Calculated results with some random noise added

Calculations on vanadium hopping between interstitial positions in tetragonal SnO (charge state +2, unpaired electrons: 3) with approximate r²SCAN yield a migration barrier within the (0 0 1) plane of 1.46 eV.
With approximate r2SCAN, we obtain for Ti_Ga + V_Ga complex carrying total charge -2 in GaN (P63mc) (wurtzite) an energy barrier for diffusion (excluding formation) (within the (0 0 1) plane) of 2.47 eV.
Calculations on Ga_Ta + V_Ta complex in TaN (P-6m2) (WC-type) with approximate r2SCAN yield an activation energy for migration (within the (0 0 1) plane) of 3.54 eV.
Calculations on B atom at an interstitial site in charge state +3 in InGaZnO4 (ordered crystalline) with approximate r2SCAN yield a migration barrier (along [0 1 0]) of 0.76 eV.
Calculations on migration of interstitial Cl in BAs (F-43m) (zinc-blende, charge +1) with approximate r2SCAN yield a kinetic barrier to long-range diffusion (in all three dimensions) of 1.78 eV.
Calculations on Pd on interstitial sites [0] in Si (Fd-3m) (diamond-cubic) with approximate HSE06 yield a migration barrier (in all three dimensions) of 0.03 eV.
With approximate r2SCAN, we obtain for Co interstitial carrying total charge +1 in GaSb (F-43m) (zinc-blende, unpaired electrons: 2) (remark: The search reached its limit of time before it had tried every likely hop, so a lower path is likelier than usual) a migration barrier (in all three dimensions) of 0.19 eV.
Calculations on Mn on Ni moving with a neighbouring V_Ni in NiSi (orthorhombic) with approximate r2SCAN yield an energy barrier for diffusion (excluding formation) (in all three dimensions) of 2.84 eV.
Calculations on Sb migration by the interstitial mechanism in ZrSiO4 (I41/amd) (zircon-type, charge -1) with approximate r2SCAN yield a diffusion barrier (along [0 0 1]) of 0.33 eV.
With approximate HSE06, we obtain for substitutional N on the S sublattice diffusing with a S vacancy in the -1 charge state in WS2 (bulk 2H) a migration barrier (within the (0 0 1) plane) of 3.11 eV.
With approximate HSE06, we obtain for Ru on interstitial sites, q = 0 in Ge (Fd-3m) (diamond-cubic, unpaired electrons: 2) a rate-limiting migration barrier (in all three dimensions) of 0.44 eV.
Calculations on mobile interstitial B [+3] in LiTaO3 (R3c) (rhombohedral) with approximate r2SCAN yield a hopping barrier for long-range diffusion (along [1 2 -1]) of 1.17 eV.